Note: every value here is a machine-learned estimate of the named method's result; none was calculated or measured. Some random noise has been added.

What does ML-predicted HSE06 give for the defect-defect binding energy of P at a site normally held by Si immediately neighbouring the Pd_i defect in SiC (F-43m) (remark: all defects neutral)? about 1.2 eV.
We consider the Sb-on-O substitution paired with substitutional As on the In site at nearest-neighbour distance in bixbyite In2O3, for which the ML-predicted HSE06 neutral binding energy (referenced to the two isolated neutral defects, positive if pairing is favoured) is about 1.5 eV.
With ML-predicted HSE06, the complex binding energy (sum of the two neutral formation energies minus that of the neutral pair) for an added B atom on top of the layer taken up by a vacant Se site in monolayer MoSe2 is about 2.9 eV.
The ML-predicted HSE06 pair binding energy for one C atom in place of a host Ca atom next to As on the F sublattice in CaF2 (Fm-3m) (remark: all defects neutral) is 7.0 eV.
At the ML-predicted HSE06 level, the binding energy (energy released when two neutral defects form a neutral pair) for the 1NN complex of one Pt atom in place of a host Sr atom with Be occupying one Sr site in SrTiO3 is about 0.2 eV.
ML-predicted HSE06 | a vacancy on the O sublattice paired with the Ti-on-Ge substitution at nearest-neighbour distance in rutile GeO2 | pairing energy (isolated neutral defects minus neutral pair, positive if bound) | -0.5 eV
Question: For interstitial Na in the first coordination shell of the Al_Zn substitutional defect in ZnS (remark: all defects neutral), what is the defect-defect binding energy in ML-predicted HSE06? Answer: 0.4 eV.
For a system consisting of Cr occupying one W site and one F atom adsorbed on the sheet side by side in monolayer WS2, the ML-predicted HSE06 complex binding energy (sum of the two neutral formation energies minus that of the neutral pair) is 1.4 eV.
Here the pair dissociation energy (energy needed to split the neutral pair into isolated neutral defects) for the As-on-O substitution next to the Ti interstitial in zircon, ZrSiO4 is given by ML-predicted HSE06 as about 4.7 eV.
